Estimated by a model fitted to DFT

crystal  space group  case  functional  result
corundum (Al2O3)  -  extra Na atom between lattice sites and a single Ni interstitial side by side  surrogate HSE06  association energy for Na_i(+1) + Ni_i(+2) → Na_i–Ni_i(+3) -0.62 eV
C  Fd-3m  nitrogen replacing a carbon atom next to a fluorine atom at an interstitial site  ML-HSE06  equilibrium binding energy at mid-gap 2.24 eV
diamond cubic Si  Fd-3m  V_Si vacancy paired with a N_i interstitial  estimated HSE06  pair binding energy (v_Si(-1) + N_i(0) → v_Si–N_i(-1)) 2.76 eV
rutile SnO2  -  interstitial Sn with one Sb atom in place of a host Sn atom as its nearest neighbour  ML-estimated HSE06  reaction energy gain for Sb_Sn(+1) + Sn_i(+4) → Sb_Sn–Sn_i(+5) -1.56 eV
HfZrO4  Pc  Cd_Hf-La_Hf complex, an ordered alloy  surrogate HSE06  charge-neutral pair binding energy 0.82 eV
β-Ga2O3  -  1NN complex of Fe on the Ga sublattice with a single Ta atom replacing Ga  surrogate HSE06  binding energy (positive if they attract) (Fermi level at the conduction band's bottom) 0.33 eV
HfO2  Pca21  Al_Hf-V_Hf pair  ML-estimated HSE06  binding energy for Al_Hf(-1) + v_Hf(-4) → Al_Hf–v_Hf(-5) -0.02 eV
4H-SiC  -  complex of S on the C site and a Sb atom occupying a C site  estimated HSE06  association energy for S_C(0) + Sb_C(+1) + e⁻ → S_C–Sb_C(0) 0.07 eV
β-Si3N4  P63/m  nearest-neighbor pair of interstitial Li and In at a Si site  estimated HSE06  energy gain upon In_Si(-1) + Li_i(-1) → In_Si–Li_i(-2) 0.13 eV
h-BN  -  nearest-neighbor pair of tantalum on the boron site and silicon in place of one boron atom  surrogate HSE06  binding energy (positive if they attract) (Si_B(+1) + Ta_B(+2) → Si_B–Ta_B(+3)) -1.45 eV
anatase TiO2  I41/amd  1NN complex of N at a site normally held by O with substitutional Na on the Ti site  ML-estimated HSE06  binding energy (positive if they attract) (N_O(+5) + Na_Ti(-3) → N_O–Na_Ti(+2)) 2.14 eV
wurtzite ZnO  -  N interstitial beside a H atom at an interstitial site  ML-predicted HSE06  binding energy (positive if they attract) (H_i(+1) + N_i(+1) → H_i–N_i(+2)) -0.03 eV